Estimated by a model fitted to DFT

Q: What does ML-estimated r2SCAN+rVV10 give for a film of Rh(001) on Mo-terminated rhombohedral MoB2-type MoB2(0001) (remark: this method has passed no lab check, and failed one on pairs that react)?
A: The work of separation is 6.06 J/m2.

Task: estimate the ML-estimated r2SCAN+rVV10 result for I4/mcm Mo5Si3(110) on Fm-3m BaF2(110) (remark: this method failed a lab check: work of separation).
Answer: work of separation 0.75 J/m2

Task: estimate the ML-estimated r2SCAN+rVV10 result for hexagonal Tc(0001) on cubic AlAs(110) (remark: this method failed a lab check: work of separation).
Answer: work of separation 2.33 J/m2

Q: What does ML-estimated r2SCAN+rVV10 give for NaCl-type TbAs(100) on NaCl-type ThP(100)?
A: The work of separation is 1.8 J/m2.

Q: What does ML-estimated r2SCAN+rVV10 give for hexagonal Ti(0001) on grossite CaAl4O7(100) (remark: this method failed a lab check: work of separation)?
A: The work of separation is 1.86 J/m2.

Q: What does ML-estimated r2SCAN+rVV10 give for hexagonal MoN(10-11) on orthorhombic ZnAs(010) (remark: this method failed a lab check: work of separation)?
A: The work of separation is 2.03 J/m2.

Task: estimate the ML-estimated r2SCAN+rVV10 result for TaN(11-20) [P-6m2] on fcc Cu(100).
Answer: work of separation 3.18 J/m2

Task: estimate the ML-estimated r2SCAN+rVV10 result for tetragonal MoO2(101) on tetragonal Mo2B(101).
Answer: work of separation 3.45 J/m2

Task: estimate the ML-estimated r2SCAN+rVV10 result for Fm-3m Au(111) on P63mc BeO(0001)A (remark: this method failed a lab check: work of separation).
Answer: work of separation 0.59 J/m2

Task: estimate the ML-estimated r2SCAN+rVV10 result for P4/nmm ZrS(001) on C2/m TaTe2(20-1).
Answer: work of separation 0.52 J/m2

Task: estimate the ML-estimated r2SCAN+rVV10 result for cubic Ir(100) on cubic CoSi(100).
Answer: work of separation 4.9 J/m2

Q: What does ML-estimated r2SCAN+rVV10 give for tetragonal CuMnAs(001) on monoclinic PbTi3O7(001) (remark: this method failed a lab check: work of separation)?
A: The work of separation is 1.23 J/m2.

Q: What does ML-estimated r2SCAN+rVV10 give for Fm-3m Al(100) on I4/mcm Ta5Si3(110)?
A: The work of separation is 3.68 J/m2.

Q: What does ML-estimated r2SCAN+rVV10 give for cubic LiBr(110) on orthorhombic BaB2Se6(001)?
A: The work of separation is 0.26 J/m2.

Task: estimate the ML-estimated r2SCAN+rVV10 result for Pm-3m YPt3(111) on Pm-3m LaMg(111).
Answer: work of separation 3.44 J/m2

Task: estimate the ML-estimated r2SCAN+rVV10 result for P6322 Ni3N(0001) on Pa-3 PdSb2(111).
Answer: work of separation 2.82 J/m2

Q: What does ML-estimated r2SCAN+rVV10 give for I41/amd Zr9S2(001) on P4/mbm Nb3Si2(100)?
A: The work of separation is 3.92 J/m2.

Task: estimate the ML-estimated r2SCAN+rVV10 result for cubic LiBr(110) on SiC(110) [F-43m].
Answer: work of separation 0.74 J/m2

Task: estimate the ML-estimated r2SCAN+rVV10 result for hexagonal Sm(0001) on rhombohedral InSe(0001) (remark: this method failed a lab check: work of separation).
Answer: work of separation 1.98 J/m2

Task: estimate the ML-estimated r2SCAN+rVV10 result for cubic CuCl(111)A on tetragonal Bi2O2Se(101).
Answer: work of separation 0.42 J/m2

Task: estimate the ML-estimated r2SCAN+rVV10 result for a film of Ir(111) on HfO2(001) (tetragonal zirconia type) (remark: this method failed a lab check: a work of adhesion's change between two substrates).
Answer: work of separation 1.46 J/m2

Task: estimate the ML-estimated r2SCAN+rVV10 result for anti-K2NiF4-type Ca4P2O(001) on tetragonal AuI(001).
Answer: work of separation 0.4 J/m2

Q: What does ML-estimated r2SCAN+rVV10 give for cubic GeTe(100) on cubic SrO(100)?
A: The work of separation is 0.46 J/m2.

Task: estimate the ML-estimated r2SCAN+rVV10 result for Ta(110) on Sn-ended CaSnO3(010) (orthorhombic perovskite structure) (remark: this method failed a lab check: a work of adhesion's change between two substrates).
Answer: work of separation 3.97 J/m2

Q: What does ML-estimated r2SCAN+rVV10 give for a film of Pd(111) on TaN-terminated ε-Fe2N-type Ta2N(−12−11) (remark: this method has passed no lab check, and failed one on pairs that react)?
A: The work of separation is 4.57 J/m2.

Q: What does ML-estimated r2SCAN+rVV10 give for body-centered cubic V(110) on cubic Na2S(110) (remark: this method failed a lab check: work of separation)?
A: The work of separation is 1.32 J/m2.

Task: estimate the ML-estimated r2SCAN+rVV10 result for monoclinic Ta6S(10-1) on cubic ScB12(110).
Answer: work of separation 4.87 J/m2

Task: estimate the ML-estimated r2SCAN+rVV10 result for Fm-3m NaH(100) on Pm-3m SrMnO3(100).
Answer: work of separation 1.51 J/m2

Task: estimate the ML-estimated r2SCAN+rVV10 result for orthorhombic Ti9Se2(010) on cubic Ge(111) (remark: this method failed a lab check: work of separation).
Answer: work of separation 1.81 J/m2

Q: What does ML-estimated r2SCAN+rVV10 give for fcc Cu(110) on post-perovskite CaPtO3(010) (remark: this method failed a lab check: work of separation)?
A: The work of separation is 3.12 J/m2.

Task: estimate the ML-estimated r2SCAN+rVV10 result for face-centered cubic Au(100) on rhombohedral MoB2(10-11).
Answer: work of separation 3.18 J/m2

Task: estimate the ML-estimated r2SCAN+rVV10 result for cubic Laves phase NdMg2(111) on cubic LuRh2(111).
Answer: work of separation 3.46 J/m2